Surrogate-model predictions

We ran ML-HSE06 on Te_int in charge state +2 in germanium and found that its migration energy is 1.47 eV.
We ran estimated HSE06 on Pt_i carrying total charge +2 in MgO (rock-salt) and found that its long-range migration barrier is 1.25 eV.